- GdPS in Pnma, Cl on S's site, in the growth that favours it most: ML-r²SCAN with HSE06 band edges (remark: further charges may be stable) formation energy for EF in the middle of the band gap -0.14 eV
- pentaniobium trisilicide (Nb5Si3) in I4/mcm, Nb/Si site exchange, charge: 0: ML-r2SCAN meta-GGA formation energy of a close antisite pair 4.06 eV
- Ra2SrTeO6 in R-3: ML-r2SCAN meta-GGA hole effective mass 3.6 mₑ
- brookite-type TiO2 (001) covered by Na (110): ML-r²SCAN+rVV10 (remark: this method failed a lab check) ideal work of separation (W_sep) 1.25 J/m2
- Sr3P6O6N8 in P-3, (11-21)-oriented surface, from the bulk band edges: ML-HSE06 hybrid DFT ionization potential 6.91 eV
- LaSc2O4Cl in P-1: ML-r²SCAN+U and HSE06 static dielectric constant κ 16.7
- amorphous As21Ge14Se65: ML-r2SCAN meta-GGA (remark: a learned potential made the glass) static dielectric constant ε0 9.1
- Pm-3m Ca3BiN (100) on Pnma SrCaSn (100): ML-r²SCAN+rVV10 with HSE06 band edges valence band discontinuity ΔEv (positive if higher in Ca3BiN) 0.26 eV
- junction between GaAsSb (Sb content 93.75%) and In0.25Al0.75As0.1875Sb0.8125, (001) orientation, at the in-plane lattice constant of GaSb: ML-HSE06 + SOC (remark: this method failed a lab check) conduction band discontinuity ΔEc (positive if higher in In0.25Al0.75As0.1875Sb0.8125) 0.55 eV
- Ca12Mn9Cr3Ir4W2O42 in P3: ML-r²SCAN+U formation energy -2.43 eV atom⁻¹
- non-crystalline W0.74B0.21Ta0.05: ML-r2SCAN meta-GGA (remark: a learned potential made the glass; the modulus is about 15% above a fully relaxed glass's) Young's modulus 259 GPa
- Ca7Rh20B14 in Fmmm, (001) surface: ML-RPBE RPBE-calculated hydrogen adsorption energy ΔE_H* -0.71 eV
- lithium tetraselenophosphate (Li3PSe4) in I-42m: ML-r²SCAN+rVV10 estimated Eg 2.12 eV
- Pm-3m Ca3SnO (110) contacted by Im-3m Cs (110): ML-r²SCAN+rVV10 with HSE06 band edges (remark: this method failed a lab check) electron injection barrier 0.38 eV
- Cu3Sn2Sb4 in Pm, (2 0 -1)-oriented surface: ML-r2SCAN meta-GGA surface energy γ 0.48 J/m2
- single-layer ZrS2 contacted by NiSi2 (111): ML-r²SCAN+rVV10 with HSE06 band edges (remark: this method failed a lab check) electron injection barrier 0.41 eV